However they are worded, all statements below give machine-learned estimates of the named method's results, not calculations or measurements. Some random noise has been added.

According to ML-DFT (r2SCAN), the relaxed film-substrate work of separation for HfO2(111) (baddeleyite type) covered first with B impurities at 4.1e14 cm⁻² and then with TiAl(101) (remark: not checked against measurements) equals 1.1 J m⁻².
For a system consisting of an overlayer of Pb(001) on FeSi-type RhSi(110) with C at a dose of 9.7e14 cm^-2 at the buried interface (remark: not checked against measurements), the ML-DFT (r2SCAN) separation energy per unit area (after relaxation, impurity kept on the side that minimizes the energy) is 0.7 J m⁻².
The binding energy (positive if they attract) (between neutral defects) obtained with ML-hybrid DFT (HSE06) for Re on Si's site next to interstitial Co in diamond cubic Si (Fd-3m) is 1.69 eV.
The E_b (neutral defects, positive if bound) that ML-hybrid DFT (HSE06) assigns to the complex formed by Cd incorporated on the Ge sublattice and Co incorporated on the Ge sublattice (Cd_Ge–Co_Ge) in zinc-blende Si0.5Ge0.5 (F-43m, chemically ordered alloy) is 0.21 eV.
Going by ML-hybrid DFT (HSE06), the pairing energy for neutral defects (energy cost of separating the pair) for the nickel-palladium pair (Ni$_{i}$–Pd$_{Mo}$) in 2H-MoS$_{2}$ (P6$_{3}$/mmc, No. 194) should be 1.6 eV.
